Estimates, from a fitted model

# ML-estimated a lattice parameter [Å]; ML-estimated modulus of compression [GPa]
Nd2Si2Se7 [Fd-3m]: 11.21 46
ScPd2 [P6_3/mmc]: 5.822 150
Sm2Fe5C3 [P4/mbm]: 5.741 150
ZnH2S6O4 [R-3]: 10.16 16
Nd3Co5O12 [Ia-3d]: 11.35 170
PbGaAsO [P4/nmm]: 4.227 57
MgSn2Ga2 [P-3m1]: 4.687 48
LaNiP0.99As0.01 [P6_3/mmc]: 4.060 100